Estimated by a model fitted to DFT

formula, theory, remark, result
ZrMo2(100)/AcOCl(001), surrogate r2SCAN+rVV10, this method failed a lab check: work of separation, work of separation per unit area 0.81 J/m²
TiSe2(0001)/AgCuS(010), surrogate r2SCAN+rVV10, this method failed a lab check: work of separation, work of separation per unit area 0.24 J/m²
TaSe3(001)/Ge2ON2(110), surrogate r2SCAN+rVV10, this method failed a lab check: work of separation, work of separation per unit area 0.47 J/m²
OsO2(110) covered by Tl(0001), surrogate r2SCAN+rVV10, "this method has passed no lab check, and failed one on pairs that react", interface separation energy 1.37 J/m²
Fm-3m Pd(110) on Pnma LaInO3(100), surrogate r2SCAN+rVV10, this method failed a lab check: work of separation, work of separation per unit area 1.62 J/m²
Mo3Te4(11-20)/BaNbO3(110), surrogate r2SCAN+rVV10, -, work of separation per unit area 0.81 J/m²
K2S(111)/YAlO3(110), surrogate r2SCAN+rVV10, -, work of separation per unit area 1.11 J/m²
Pt2B(0001)/LaRh2(110), surrogate r2SCAN+rVV10, -, work of separation per unit area 3.4 J/m²
Pt(100)/Nb5Si3(110), surrogate r2SCAN+rVV10, -, work of separation per unit area 5.7 J/m²
ZrTe(10-10)/trigonal Si3N4(10-10), surrogate r2SCAN+rVV10, this method failed a lab check: work of separation, work of separation per unit area 0.75 J/m²
Si3Ge(110) [diamond structure (100)]/GaP(100), surrogate r2SCAN+rVV10, -, work of separation per unit area 3.48 J/m²
Ca(100)/TiSi2(010) (Cmcm), surrogate r2SCAN+rVV10, -, work of separation per unit area 2.16 J/m²
Fm-3m HfB12(111) on P63/mmc MoTe2(0001), surrogate r2SCAN+rVV10, this method failed a lab check: work of separation, work of separation per unit area 0.49 J/m²
ZnTiO3(0001) covered by TiN(001), surrogate r2SCAN+rVV10, this method failed a lab check: a work of adhesion's change between two substrates, interface separation energy 1.01 J/m²
LaS(100)/CuInO2(11-20), surrogate r2SCAN+rVV10, this method failed a lab check: work of separation, work of separation per unit area 2.1 J/m²
Ti8C5(0001)/ZrB2(0001), surrogate r2SCAN+rVV10, -, work of separation per unit area 8.13 J/m²